Surrogate-model predictions

According to surrogate r²SCAN+rVV10, Ba2HfS4 (001) [I4/mmm] on HfO2 (001) [P42/nmc] has a work of separation of 0.94 J/m².